Properties predicted by machine learning (not simulated directly).

Crystal, Symmetry, System, Functional, Remark, Result
Ge5H9N3O2, P21/c, -, ML-r²SCAN+rVV10, -, predicted energy band gap 3.1 eV
P2TeS6, R3, Cl(S), ML-r²SCAN+rVV10 with HSE06 band edges, further charges may be stable, E(+/0) - E_VBM 1.1 eV